Surrogate-model predictions for materials that may not exist (not first-principles results)

the BN(0001) (layered boron nitride type)/Bi(0001) interface was studied in ML-r2SCAN+rVV10 with HSE06 band edges, where its Schottky barrier height for electrons equals 2.9 eV.
Within ML-r2SCAN+rVV10 with HSE06 band edges, the orthorhombic perovskite-structured NaTaO3(001)/Co(0001) interface is found to have a Schottky barrier height for electrons of 0.3 eV.